formula & theory & remark & result \\
\hline
In0.25Ga0.75As/AlAs0.8125P0.1875 on InP(001) & ML-HSE06 + spin-orbit coupling & this method failed a lab check & E$_{c}$(AlAs$_{0.8125}$P$_{0.1875}$) - E$_{c}$(In$_{0.25}$Ga$_{0.75}$As) 0.5 eV \\
Al0.875Ga0.125As0.75Sb0.25/Al0.5625Ga0.4375As0.4375Sb0.5625 on InP(001) & ML-HSE06 + spin-orbit coupling & this method failed a lab check & E$_{c}$(Al$_{0.5625}$Ga$_{0.4375}$As$_{0.4375}$Sb$_{0.5625}$) - E$_{c}$(Al$_{0.875}$Ga$_{0.125}$As$_{0.75}$Sb$_{0.25}$) 0.3 eV \\